Note: every value here is a machine-learned estimate of the named method's result; none was calculated or measured. Some random noise has been added.

Our estimated DFT-HSE06 estimate of the binding energy (positive if they attract) (between neutral defects) for a $\mathrm{Bi_{C}}$-$\mathrm{Y_{C}}$ pair in cubic diamond (C) is 3.4 eV.
Next is the $\mathrm{S_{N}}$–$\mathrm{Pd_{i}}$ center in beta-silicon nitride, where estimated DFT-HSE06 puts the E$_{bind}$ (neutral pair from neutral constituents, > 0 is attractive) at 1.3 eV.
Our estimated DFT-HSE06 estimate of the binding energy (positive means attraction) for neutral defects for Ti on Ga's site next to interstitial B in zinc-blende GaAs (F-43m) is 1.2 eV.
Within estimated DFT-HSE06, the association energy (energy released on pairing) for neutral defects for a complex of an Au substitutional on Zn and the Al interstitial (Au(Zn)–Al(i)) in ZnTe comes to about 2.6 eV.
Within estimated DFT-HSE06, the pairing energy (positive = bound) for neutral defects for Pt_Mg–Re_Mg in MgO comes to 1.7 eV.
For the E_bind (neutral pair from neutral constituents, positive if bound) for C on O's site next to In on Ti's site in tetragonal SrTiO3 (I4/mcm), the estimated DFT-HSE06 value is -0.12 eV.
Result for a Na interstitial next to an Al interstitial in h-boron nitride (P6₃/mmc, #194), estimated DFT-HSE06 level, E_bind (positive if bound) for neutral defects: 2.2 eV.
The estimated DFT-HSE06 result for the pair binding energy (energy of the isolated neutral defects minus that of the neutral pair) of monolayer MoS2 with the S vacancy sitting right next to Sr occupying one Mo site is 3.02 eV.
The binding energy of the complex (energy cost of separating the pair) for neutral defects for a defect pair of hydrogen on the oxygen site and molybdenum on the yttrium site in C-type Y₂O₃, according to estimated DFT-HSE06, is about -0.01 eV.
Applied to a complex of a Hf dopant on a Zn site and an Ag dopant on a Zn site in ZnTe (#216), estimated DFT-HSE06 gives the complex binding energy for neutral pair from neutral constituents (positive if bound) as 2.3 eV.
Within estimated DFT-HSE06, the E_b (neutral pair from neutral constituents, isolated defects minus complex) for a Ni_Hf-Ti_Si pair in zircon-type HfSiO₄ comes to 0.7 eV.
Entry for a Zn–Ru defect pair (Zn_i–Ru_i) in α-quartz germanium oxide (P3_121): estimated DFT-HSE06 binding energy Eb for neutral pair from neutral constituents (positive means attraction) = about 1.0 eV.
If estimated DFT-HSE06 is used for a complex of a N interstitial and an O atom occupying an As lattice site in zinc blende BAs, the resulting association energy (energy cost of separating the pair) for neutral defects is about 3.3 eV.
Modelling a pair made of Si incorporated on the O sublattice and interstitial C in o-hafnium(IV) oxide (Pca2_1, No. 29) with estimated DFT-HSE06, one finds that the binding energy E_b (neutral pair from neutral constituents, energy released on pairing) is 1.9 eV.
In estimated DFT-HSE06, the E_bind (positive = bound) for neutral defects associated with Naᵢ-Wᵢ in baddeleyite (ZrO₂) is 0.5 eV.
